Estimates, from a fitted model

# ML-estimated lattice constant c [angstroms]; ML-estimated T_m [K]; ML-estimated Debye θ [kelvin]; ML-estimated bulk modulus B [gigapascals]; ML-estimated thermal conductivity k [W/(cm K)]
Sr0.8Li3Ca0.2MnN3 (R-3, No. 148): 10.96, 1338, 510, 76, 0.034
SrNi2B2O (I4/mmm, No. 139): 10.59, 1708, 470, 140, 0.29
SiTe (R-3m, No. 166): 12.30, 1048, 236, 34, 0.039
hafnium aluminum silicide Hf3Al0.2Si1.8 (P4/mbm, No. 127): 4.309, 2489, 348, 140, 0.15
Ag4CdAs0.02P1.98 (R-3m, No. 166): 17.47, 899, 188, 74, 0.14
lithium gallium aluminum selenide Li2GaAlSe4 (I-4, No. 82): 10.79, 1186, 269, 42, 0.038
InNiAsO (P4/nmm, No. 129): 10.26, 1217, 232, 80, 0.061
Nd-Bi-Au compound NdBi2Au4 (I4/mmm, No. 139): 11.70, 1084, 136, 80, 0.11
Mn-La compound Mn5La (P6/mmm, No. 191): 4.263, 1348, 297, 71, 0.031
Ir-Ni-Bi compound Ir2NiBi (I4/mmm, No. 139): 8.48, 1446, 190, 160, 0.11
K0.8Fe0.9Mn0.7SeS (I4/m, No. 87): 9.89, 1222, 216, 29, 0.017
lead molybdenum tungsten oxide PbMo0.91W0.09O4 (I4_1/a, No. 88): 12.51, 1304, 242, 63, 0.016
NbTe3Cu3S (R3m, No. 160): 9.87, 1251, 229, 38, 0.022
Sc6Ni3N5 (P42mc): 7.04, 1957, 588, 170, 0.21
barium neodymium chromium oxide BaNdCrO4 (I4mm, No. 107): 13.18, 2250, 429, 130, 0.025
PrAs0.98P0.02O4 (I4_1/amd, No. 141): 9.14, 1812, 424, 130, 0.055
Y0.4Yb0.6PO4 (I4_1/amd, No. 141): 6.37, 1948, 513, 140, 0.055
Chevrel phase CeMo6S8: 11.29, 1685, 329, 90, 0.024
Ba2TiBr2O3 (P4/mbm, No. 127): 11.47, 1436, 229, 41, 0.015
Ni1.3Co0.7ScSbO6 (R3, No. 146): 14.97, 1976, 541, 180, 0.046